ML estimates for known or invented materials (not simulated directly):

ML-RPBE run on tetragonal Ce₂Zr₁₈PaC₃N₉O₁₂(100) slab (P4/mbm) finished: RPBE ΔE_ads(*H) = -0.38 eV
an ML model of the study of adsorption in HSE06 (starting from r²SCAN's structures) run on Rb2Ga7Te (Cmce), (110) surface finished: hybrid-DFT (HSE06) adsorption energy for *S = -1.21 eV
ML-RPBE run on orthorhombic lanthanum cobalt silicide La₂CoSi₃(210) slab (Fmmm) finished: RPBE ΔE_ads(*O) = -1.64 eV
ML-r2SCAN meta-GGA run on monoclinic intermetallic Fe₂Cu₂Ag₃Pt₃(101̄) slab (C2/c) finished: CO adsorption energy (r2SCAN) = -1.41 eV